Surrogate-model predictions

## cubic HfN(100)/CsCl-type ThTe(111)
surrogate r2SCAN+rVV10 results
ideal work of separation (W_sep): 1.63 J/m2

## Pnma SrNbO3(100) on Ia-3 La2O3(110)
surrogate r2SCAN+rVV10 results
remark: this method failed a lab check: work of separation
ideal work of separation (W_sep): 1.4 J/m2